# Learned estimates of DFT results for possibly hypothetical materials

Formula  Symmetry  System  Method  Remark  Result
NaZrTlTe3  C2/m, monoclinic  -  ML-r²SCAN+rVV10  -  estimated electronic band gap 0.5 eV
PbCuO2(0 1 1) surface  Imma, orthorhombic  from the bulk band edges  ML-r2SCAN meta-GGA  -  IP 4.3 eV
SiAs  Fm-3m, cubic  neutral Si vacancy, Si-rich  ML-r2SCAN meta-GGA  -  formation energy 0.2 eV
amorphous 33In2O3–21.7Al2O3–19.1Ga2O3–26.1SnO2 (mol%)  -  -  ML-r2SCAN meta-GGA  a learned potential made the glass  total dielectric constant (electronic + ionic) 13
barium titanate (11-20) [R3m]/CoPt(001) [P4/mmm]  -  -  ML-r²SCAN+rVV10  this method failed a lab check  ideal work of separation (W_sep) 1.9 J/m^2
cubic CsNO3  -  -  ML-r2SCAN meta-GGA  -  estimated electronic band gap 4.1 eV
CrNi9Zn2  P4/mmm  (110) surface  ML-r2SCAN meta-GGA  -  work function φ 4.5 eV
Al0.9Ho0.1O1.5/ML tungsten disulfide heterojunction  -  -  ML-r²SCAN with hybrid band edges  a learned potential made the glass; this method failed a lab check; 4f levels left out  conduction-band offset ΔE_c (barrier for electrons) 2.0 eV
Ca2Cu3Mg2  C2/m, monoclinic  -  ML-r2SCAN meta-GGA  -  estimated electronic band gap 0.0 eV
interface of In0.4375Al0.5625As0.5625P0.4375 with indium phosphide, strained to InP (001)  -  -  ML-HSE06 with spin–orbit coupling  this method failed a lab check  conduction-band edge of the second layer above that of the first layer -0.5 eV
amorphous 83.7HfO2–8.7La2O3–7.6Bi2O3 (mol%)  -  -  ML-r²SCAN+rVV10  a learned potential made the glass  density 8.9 g/cm3
Y3Co deposited on zirconia  -  -  ML-r2SCAN meta-GGA  a learned potential made the glass; this method failed a lab check  effective work function of the metal on the dielectric 3.6 eV
crystalline Cr3Tc deposited on zirconia  -  -  ML-r2SCAN meta-GGA  a learned potential made the glass  unrelaxed W_sep 3.2 J/m^2
NbNi4Zn  F-43m, cubic  -  ML-r2SCAN meta-GGA  -  plasma frequency 3.1 eV
Ru  P63/mmc  dilute Au solute  ML-r2SCAN meta-GGA  -  solution energy relative to the elemental solute 1.5 eV
Cs3Al2As3  P21/m  -  ML-r²SCAN+rVV10  -  electron effective mass 0.6 m₀